Estimates for ideal, clean interfaces

## RuAl (110) in contact with Ta-terminated Ta2N (10−11) (ε-Fe2N type)
ML-r2SCAN+rVV10 results
remark: this method has passed no lab check, and failed one on pairs that react
work of separation W_sep: 4.57 J m⁻²

## Zr2Ni (211)/HfIr3 (100) interface
ML-r2SCAN+rVV10 results
work of separation W_sep: 5.64 J m⁻²

## Cu (100)/NbIr3 (110) interface
ML-r2SCAN+rVV10 results
work of separation W_sep: 3.93 J m⁻²

## Pm (0001)/SiC (111)B (F-43m) interface
ML-r2SCAN+rVV10 results
remark: this method failed a lab check: work of separation
work of separation W_sep: 4.13 J m⁻²

## BiTi8O7 (010)/SiS2 (010) interface
ML-r2SCAN+rVV10 results
remark: this method failed a lab check: work of separation
work of separation W_sep: 0.6 J m⁻²

## NbB2 (10-11)/MoP2 (010) interface
ML-r2SCAN+rVV10 results
work of separation W_sep: 1.64 J m⁻²

## Pd3Sn (111)/Ge (100) interface
ML-r2SCAN+rVV10 results
remark: this method failed a lab check: work of separation
work of separation W_sep: 2.15 J m⁻²

## Pnma Cr3C(010) on I4/mcm V5Si3(101)
ML-r2SCAN+rVV10 results
work of separation W_sep: 5.66 J m⁻²

## Ho (10-10)/ThRh3 (110) interface
ML-r2SCAN+rVV10 results
work of separation W_sep: 4.51 J m⁻²

## Sr (111) in contact with MoO2 (100) (tugarinovite type)
ML-r2SCAN+rVV10 results
remark: this method has passed no lab check, and failed one on pairs that react
work of separation W_sep: 2.13 J m⁻²

## NiSi (001)/BiGaO3 (001) interface
ML-r2SCAN+rVV10 results
remark: this method failed a lab check: work of separation
work of separation W_sep: 1.79 J m⁻²

## V3Sn (110)/Si (110) interface
ML-r2SCAN+rVV10 results
remark: this method failed a lab check: work of separation
work of separation W_sep: 4.9 J m⁻²

## TbAs (100)/β-Co (100) interface
ML-r2SCAN+rVV10 results
work of separation W_sep: 2.48 J m⁻²

## Cu (110)/La2Zr2O7 (110) interface
ML-r2SCAN+rVV10 results
remark: this method failed a lab check: work of separation
work of separation W_sep: 0.89 J m⁻²

## Ti (0001)/YAg (110) interface
ML-r2SCAN+rVV10 results
work of separation W_sep: 2.89 J m⁻²

## Mg2Si (110)/NaF (100) interface
ML-r2SCAN+rVV10 results
work of separation W_sep: 0.47 J m⁻²